Estimated by a model fitted to DFT

We ran surrogate HSE06 on sodium at a hafnium site paired with a Mn_i interstitial in HfZrO4 [Pc] (an ordered alloy) (remark: shallow levels aren't counted) and found that its -1/-2 level relative to the VBM is 3.52 eV.
We ran ML-HSE06 on the Cd_Zr-V_Si pair in zircon (ZrSiO4) (remark: shallow levels aren't counted) and found that its ε(-3/-6) above the valence band maximum is 3.51 eV.
We ran ML-predicted HSE06 on a nearest-neighbor pair of interstitial Ni and Ge on the Zn site in wurtzite ZnO (remark: shallow levels aren't counted) and found that its transition level above valence band (+4/+3) is 0.11 eV.
When the F interstitial in the first coordination shell of B occupying one Hf site in monoclinic HfO2 is calculated with ML-HSE06 (remark: shallow levels aren't counted), the thermodynamic -3/-4 level above the valence band is 5.61 eV.
When a nearest-neighbor pair of a H_i interstitial and B substituting for W in 2H-WSe2 is calculated with ML-estimated HSE06 (remark: shallow levels aren't counted), the location of ε(-1/-2) above the valence band edge is 0.57 eV.
When the C_Ga-Hf_Ga pair in wurtzite GaN is calculated with ML-HSE06 (remark: shallow levels aren't counted), the E(+2/+1) − E_VBM is 2.68 eV.
We ran ML-predicted HSE06 on Ge on Hf's site next to a vacancy of O in hafnon, HfSiO4 (remark: shallow levels aren't counted) and found that its E(0/-2) − E_VBM is 5.03 eV.
When one Be atom in an interstitial position in the first coordination shell of one Si atom in place of a host B atom in h-BN is calculated with estimated HSE06 (remark: shallow levels aren't counted), the thermodynamic +1/-1 level above the valence band is 4.65 eV.
When interstitial Cl next to interstitial F in bixbyite Y2O3 is calculated with ML-predicted HSE06 (remark: shallow levels aren't counted), the +1/0 charge-state transition energy above the VBM is 1.31 eV.
When the nearest-neighbour pair of substitutional Mg on the Si site and the Zr-on-Si substitution in β-Si3N4 is calculated with ML-estimated HSE06 (remark: shallow levels aren't counted), the thermodynamic +1/0 level above the valence band is 0.16 eV.
When the H_i-Mn_i complex in c-Si is calculated with ML-HSE06 (remark: shallow levels aren't counted), the +1/0 charge-state transition energy above the VBM is 0.67 eV.
We ran estimated HSE06 on substitutional Cl on the O site directly beside a single N interstitial in rutile SnO2 (remark: shallow levels aren't counted) and found that its E(+2/+1) − E_VBM is 1.45 eV.
When substitutional Y on the Al sublattice beside Lu at an Al site in sapphire (Al2O3) is calculated with ML-estimated HSE06 (remark: shallow levels aren't counted), the +1/0 level, VBM-referenced is 0.59 eV.
When a complex of interstitial F and a single Fe atom replacing Ga at nearest-neighbour separation in monoclinic Ga2O3 is calculated with ML-HSE06 (remark: shallow levels aren't counted), the energy of the +1/0 transition above the valence band top is 0.67 eV.
We ran ML-estimated HSE06 on the K_Zr-F_i complex in baddeleyite (ZrO2) (remark: shallow levels aren't counted) and found that its thermodynamic 0/-2 level above the valence band is 1.28 eV.
When a vacancy left by a missing Si atom adjacent to a single Mg atom replacing Si in quartz (SiO2) [P3221] is calculated with ML-HSE06 (remark: shallow levels aren't counted), the thermodynamic charge transition level (0/-1) from the valence band is 2.92 eV.